| formula | symmetry | case | theory | remark | result |
|---|---|---|---|---|---|
| SrB2Se4 | Cccm | - | ML-r2SCAN | - | electron effective mass 0.48 electron masses |
| SmCrGeO5 | Pbam | - | ML-r2SCAN | without LO-TO splitting | highest zone-center phonon 807 cm⁻¹ |
| Tl2Ca(SeO3)2 | R-3m | - | ML-r2SCAN | - | electron effective mass 0.77 electron masses |
| NiAl(110) on Sc2O3(110) (bixbyite structure) | - | - | ML-r²SCAN+rVV10 with HSE06 band edges | - | electron barrier 2.03 eV |
| a-SiO2/a-HfO2 (oxide layer: 75% V + 25% Sm) | - | - | ML-r2SCAN | a learned potential made the glass; this method failed a lab check; the HfO2 is largely crystalline | threshold shift -0.259 V |
| MoGaSi | Fdd2 | (100) surface | ML-r2SCAN | - | surface energy 1.99 J/m² |
| CaZn3SiN4 | I4_1/a | - | ML-r2SCAN | without LO-TO splitting | highest zone-center phonon 862 cm⁻¹ |
| amorphous Sn69Ti21Al10 oxide | - | - | ML-r²SCAN+rVV10 | a learned potential made the glass | density 5.84 g/cm³ |
| Si28.8Al5.8Y4.3O37.9N23.2 glass | - | - | ML-r2SCAN | a learned potential made the glass | estimated gap with tail states 3.54 eV |
| CaIn39Bi39O | Pm | (001) surface | ML-RPBE | - | adsorption energy of OH by RPBE 0.04 eV |
| GdCo2Ga | Pmma | neutral Ga vacancy, Ga-rich | ML-r2SCAN | - | formation energy 1.82 eV |
| VGe2 | Pnma | (100) slab | ML-r2SCAN | - | work function 4.63 eV |
| CaSe(100)/tetragonal MoO2(100) interface | - | - | ML-r²SCAN+rVV10 | this method failed a lab check | work of separation 0.50 J/m² |
| GeSbTe glass (atomic ratio Ge:Sb:Te = 32:20:48) | - | - | an ML model of a learned potential | - | density 5.72 g/cm³ |
| Si0.71875Ge0.28125/Si0.5Ge0.5 on Si0.75Ge0.25(110) | - | - | ML-HSE06 with spin–orbit coupling | this method failed a lab check | electron barrier from the first layer into the second 0.08 eV |
| Cr2NiB2 | P4/mbm | - | ML-r2SCAN | - | estimated band gap 0.00 eV |
| AlAsTeSe glass (atomic ratio Al:As:Te:Se = 20:15:51:14) | - | - | ML-r²SCAN+D3 | a learned potential made the glass | formation energy -0.20 eV/atom |
| BeAl2Ta2O9 | R-3c | - | ML-r2SCAN | - | estimated band gap 4.00 eV |
| Sr2YBiSe5 | C2 | - | ML-r2SCAN | without LO-TO splitting | highest zone-center phonon 202 cm⁻¹ |
| NaZn2AlSe4 | Pmn21 | temperature: 300 | ML-r²SCAN+rVV10 | - | mean lattice thermal conductivity with one isotope of each element at 300 K by the Boltzmann equation in r2SCAN 3.08 W/(m K) |
| MgSc2Zr2TiN6 | C2/m | - | ML-r2SCAN | - | bulk modulus 230 GPa |
| Hg3BeS4 | I-42m | - | ML-DD-RSH-CAM with spin-orbit coupling | - | estimated band gap 1.63 eV |
| WP2(010)/ZnGa2O4(110) Schottky contact | - | - | ML-r²SCAN+rVV10 with HSE06 band edges | this method failed a lab check | electron barrier 0.78 eV |
| In0.1875Ga0.8125As0.1875P0.8125/MgS on Zn0.03Cd0.97S(001) | - | - | ML-HSE06 with spin–orbit coupling | this method failed a lab check | electron barrier from the first layer into the second 0.60 eV |
| InIrS3 | R3m | (0001) slab | ML-PBEsol | - | ionization energy 5.63 eV |
| C11H15ClAs2O2 | P21/m | - | ML-r²SCAN+rVV10 | - | hole mass 6.4 m_e |
| interface between Cu(111) and LaGaO3(010) | - | - | ML-r²SCAN+rVV10 with HSE06 band edges | - | electron barrier 2.94 eV |
| Os3CuAl6 | P4/mmm | - | ML-r2SCAN | - | formation energy -0.51 eV per atom |
| HfGe in contact with β-Ga2O3(010) | - | - | ML-r²SCAN with HSE06 band edges | this method failed a lab check | electron barrier 0.10 eV |
| KTiIO6 | P312 | (11-22) slab | an ML model of the study of adsorption in HSE06+D4 (starting from r²SCAN's structures) | - | adsorption energy of F by HSE06+D4 0.98 eV |
| In2TeO6 | P321 | - | ML-HSE06 | - | estimated band gap 3.08 eV |
| Na5Zr4Ti6N15 | Immm | - | ML-r²SCAN, quasi-harmonic to first order | - | mean linear thermal expansion at 300 K by r2SCAN 11.6 10⁻⁶/K |